Approximate values: calculated results with some random noise added.

Note on the complex formed by a substitutional carbon impurity at the boron site and the nitrogen vacancy (C_B–V_N) in c-boron nitride (remark: C_B–v_N can rearrange into a lower defect; v_N can rearrange into a lower defect): pair binding energy (energy cost of separating the pair) for neutral pair from neutral constituents with approximate HSE06 hybrid DFT is 3.52 eV.
For the complex formed by an interstitial fluorine atom and an interstitial hydrogen atom (F_i–H_i) in gallium nitride (remark: F_i–H_i can rearrange into a lower defect; F_i can rearrange into a lower defect), the approximate HSE06 hybrid DFT pair binding energy (energy cost of separating the pair) for neutral pair from neutral constituents is 4.20 eV.
Property: pair binding energy (energy cost of separating the pair) for neutral pair from neutral constituents; system: the complex formed by a substitutional sulfur impurity at the nitrogen site and the nitrogen vacancy (S_N–V_N) in aluminum nitride; approximate HSE06 hybrid DFT value: about 1.21 eV.
For N on O's site next to Zr on La's site in hexagonal La2O3 (P-3m1) (remark: a level of Zr_La(0) may be missing), the pair binding energy (energy cost of separating the pair) for neutral pair from neutral constituents expected from approximate HSE06 hybrid DFT is about 2.48 eV.
This section concerns the complex formed by a substitutional boron impurity at the gallium site and a substitutional germanium impurity at the gallium site (B_Ga–Ge_Ga) in gallium nitride, whose pair binding energy (energy cost of separating the pair) for neutral pair from neutral constituents in approximate HSE06 hybrid DFT is 0.2 eV.
At the approximate HSE06 hybrid DFT level, the pair binding energy (energy cost of separating the pair) for neutral pair from neutral constituents for the complex formed by a substitutional hafnium impurity at the silicon site and a substitutional magnesium impurity at the silicon site (Hf_Si–Mg_Si) in α-quartz silica (remark: the host may rearrange around Hf_Si–Mg_Si(0); the host may rearrange around Mg_Si(0)) is about 1.66 eV.
Within the approximate HSE06 hybrid DFT approximation, the pair binding energy (energy cost of separating the pair) for neutral pair from neutral constituents for the complex formed by a substitutional nitrogen impurity at the arsenic site and a substitutional tin impurity at the gallium site (N_As–Sn_Ga) in gallium arsenide takes the value about 0.1 eV.
With the approximate HSE06 hybrid DFT functional, the pair binding energy (energy cost of separating the pair) for neutral pair from neutral constituents for the complex formed by a substitutional iron impurity at the gallium site and a substitutional oxygen impurity at the nitrogen site (Fe_Ga–O_N) in gallium nitride works out to about 1.40 eV.
Note on F on O's site next to Y on Hf's site in HfO2 (Pca21): pair binding energy (energy cost of separating the pair) for neutral pair from neutral constituents with approximate HSE06 hybrid DFT is about 6.00 eV.
For a system consisting of the complex formed by a substitutional oxygen impurity at the fluorine site and the calcium vacancy (O_F–V_Ca) in alpha-calcium fluoride (remark: the host may rearrange around O_F–v_Ca(-1); O_F–v_Ca can rearrange into a lower defect; the host may rearrange around v_Ca(0)), the approximate HSE06 hybrid DFT pair binding energy (energy cost of separating the pair) for neutral pair from neutral constituents is 1.3 eV.
The value we adopt for the approximate HSE06 hybrid DFT pair binding energy (energy cost of separating the pair) for neutral pair from neutral constituents of N on O's site next to Nb on Hf's site in monoclinic HfO2 (P21/c) is 2.58 eV.
Density functional theory with approximate HSE06 hybrid DFT puts the pair binding energy (energy cost of separating the pair) for neutral pair from neutral constituents for the complex formed by a substitutional carbon impurity at the gallium site and the gallium vacancy (C_Ga–V_Ga) in gallium nitride at about 3.50 eV.
For the complex formed by an interstitial fluorine atom and an interstitial fluorine atom (F_i–F_i) in silicon, we find the approximate HSE06 hybrid DFT pair binding energy (energy cost of separating the pair) for neutral pair from neutral constituents to be 1.54 eV.
The approximate HSE06 hybrid DFT prediction for the pair binding energy (energy cost of separating the pair) for neutral pair from neutral constituents of the complex formed by a substitutional sodium impurity at the tin site and an interstitial hydrogen atom (Na_Sn–H_i) in α-tin monoxide (P4/nmm) is about 0.99 eV.
Here the pair binding energy (energy cost of separating the pair) for neutral pair from neutral constituents for the complex formed by a substitutional rhenium impurity at the molybdenum site and the molybdenum vacancy (Re_Mo–V_Mo) in molybdenite (molybdenum disulfide) (P6_3/mmc) (remark: the donor level of Re_Mo is probably too deep) is given by approximate HSE06 hybrid DFT as about 1.12 eV.
Within the approximate HSE06 hybrid DFT approximation, the pair binding energy (energy cost of separating the pair) for neutral pair from neutral constituents for the complex formed by a substitutional chlorine impurity at the selenium site and the selenium vacancy (Cl_Se–V_Se) in 2H-tungsten diselenide takes the value about 0.86 eV.
The pair binding energy (energy cost of separating the pair) for neutral pair from neutral constituents obtained with approximate HSE06 hybrid DFT for the complex formed by a substitutional magnesium impurity at the gallium site and a substitutional oxygen impurity at the arsenic site (Mg_Ga–O_As) in gallium arsenide is 2.40 eV.
